Surrogate-model predictions

Formula & System & Method & E$_{bind}$ (Ag$_\text{Hf}^{+}$ + P$_\text{Hf}^{+}$ ⇌ (Ag$_\text{Hf}$-P$_\text{Hf}$)$^{2+}$, isolated defects minus complex) [eV] \\
\hline
monoclinic hafnium(IV) oxide & Ag$_\text{Hf}$–P$_\text{Hf}$ pair & estimated HSE06 & 0.63 \\